1. CoTiNbO6 (P4_2nm): ML-HSE electronic dielectric constant 6.25
2. Hg2Nb2O7 pyrochlore: ML-HSE electronic dielectric constant 6.04
3. BaSc4Cr2Te4S6 (P-1): ML-r2SCAN and HSE06 electronic dielectric constant 8.3
4. BaSrRhTaO6 (F-43m): ML-HSE electronic dielectric constant 5.12
5. BaZnNiF6 (P-31c): ML-r2SCAN+U and HSE06 electronic dielectric constant 2.16
6. Gd3Lu4ScH8O8 (P-4m2): ML-r²SCAN electronic dielectric constant 4.68
7. Mn4Sb2Se7 (P-1): ML-PBEsol+U, on the structure from r2SCAN+rVV10 electronic dielectric constant 15.2
8. SnO10Ge2H8Br2 (Cmmm): ML-HSE electronic dielectric constant 2.79
9. Y2MgF8 (C2/m): ML-HSE electronic dielectric constant 2.20
10. Mg3ZnTe4 (I-42m): ML-r²SCAN r2SCAN electronic dielectric constant 5.56
11. TlAlSi3O8 (P-1): ML-r²SCAN r2SCAN electronic dielectric constant 2.68
12. Al2Zn2InGaAs2S5 (I212121): ML-r²SCAN electronic dielectric constant 6.45
13. ScS2 (P2_1/c): ML-HSE electronic dielectric constant 8.9
14. BaCo(AsO4)F (P2_12_12_1): ML-HSE electronic dielectric constant 3.04
15. SrLi2Pd2S4 (Cmcm): ML-HSE electronic dielectric constant 6.48
16. CuVO3F (P-1): ML-r2SCAN and HSE06 electronic dielectric constant 4.75